Estimates for ideal, clean interfaces

## PtGe (011)/Tm (10-10)
ML-r²SCAN+rVV10 results
work of separation: 3.97 J/m²